Estimated by a model fitted to DFT

formula  theory  remark  interface separation energy [J/m2]
P4/mmm SrNb4O6(001) on P-3m1 Ba3MgNb2O9(10-12)  ML-predicted r2SCAN+rVV10  this method failed a lab check: work of separation  1.04